Machine-learning estimates, not calculations

ML-estimated r2SCAN+rVV10 gives Zr3Te (110)/NaHoS2 (10-14) (remark: this method failed a lab check: work of separation) a work of separation (WoS) of 1.68 J/m^2.
ML-estimated r2SCAN+rVV10 gives TiW (100) [bcc (100)]/CdTe (100) (remark: this method failed a lab check: work of separation) a work of separation (WoS) of 2.15 J/m^2.
ML-estimated r2SCAN+rVV10 gives P21/m Ir4Si5(001) on R-3m PtTe(0001) a work of separation (WoS) of 1.1 J/m^2.
ML-estimated r2SCAN+rVV10 predicts that Zr2InN (0001)/NbIr (101) has a work of separation (WoS) of 4.61 J/m^2.
ML-estimated r2SCAN+rVV10 predicts that Cu (100)/FeAl6 (001) has a work of separation (WoS) of 2.93 J/m^2.
ML-estimated r2SCAN+rVV10 gives Fm-3m Ag(111) on I4/mcm Nb5Si3(110) a work of separation (WoS) of 2.73 J/m^2.
ML-estimated r2SCAN+rVV10 predicts that NiSi (001)/Cr3C (001) has a work of separation (WoS) of 4.98 J/m^2.
ML-estimated r2SCAN+rVV10 gives ThGe (100)/ZrMo2 (110) a work of separation (WoS) of 2.98 J/m^2.
ML-estimated r2SCAN+rVV10 predicts that Ni (001) bonded to V-terminated V3Si (001) (A15 structure) (remark: this method has passed no lab check, and failed one on pairs that react) has an interfacial cleavage energy of 5.02 J/m^2.
ML-estimated r2SCAN+rVV10 gives I41/a SrMoO4(101) on I222 Ag2BaSnSe4(001) a work of separation (WoS) of 0.37 J/m^2.
ML-estimated r2SCAN+rVV10 gives MgO (100)/Sr4As2O (001) a work of separation (WoS) of 0.56 J/m^2.
ML-estimated r2SCAN+rVV10 predicts that RuAl (100)/RuSb2 (110) (remark: this method failed a lab check: work of separation) has a work of separation (WoS) of 3.65 J/m^2.